| formula | space group | functional | remark | result |
|---|---|---|---|---|
| tetragonal barium aluminum sulfide | #97 | ML-r2SCAN+rVV10 | - | hole mass 1.56 m_e |
| CuAu-I-type MnPt(110) with a hexagonal C(0001) overlayer | - | ML-r2SCAN+rVV10 | this method failed a lab check | work of separation 0.55 J/m² |